Estimates, from a fitted model

ML-estimated elastic modulus [GPa]:
SrTcBi2O6 is 110
InFe3N is 240
K2ZnSiO4 is 75
Ba7Zr2Se10S is 59
Si2BHO6 is 120
LuCuSeO is 100
Ta0.11Ti0.65V0.24C0.9N0.1 is 450
BaCaO2 [Pnma] is 120